the Mo(110)–lithium metasilicate-type Li2SiO3(100) interface was studied in ML-r²SCAN+rVV10 with HSE06 band edges, where its electron Schottky barrier equals 2.54 eV.

CdF2·2H2O (space group I-4m2) was studied in ML-r²SCAN+D4, where its compression modulus equals 62 GPa.

Within ML-DFT (r2SCAN), Ca3Mo on amorphous HfO2 with 7 O/nm² between them (remark: a learned potential made the glass) is found to have an unrelaxed work of separation of 3.00 J/m^2.

amorphous B42Si38P20 oxide was studied in ML-r²SCAN+rVV10 (remark: a learned potential made the glass), where its formation energy relative to the pure elements equals -2.63 eV atom⁻¹.

RbCd4P3 (space group R-3m) was studied in ML-r²SCAN+rVV10, where its G equals 25.7 GPa.

Within ML-DFT (r2SCAN), the amorphous Al2O3/Be3Ca interface (remark: a learned potential made the glass; this method failed a lab check) is found to have a gate electrode EWF of 3.26 eV.

Within ML-DFT (r2SCAN), Ba6Mg8Al12Ga3Ir15 (space group P-1) is found to have a G of 35.5 GPa.

Ta3Ga on amorphous SiO2 was studied in ML-DFT (r2SCAN) (remark: a learned potential made the glass; this method failed a lab check), where its gate electrode EWF equals 4.17 eV.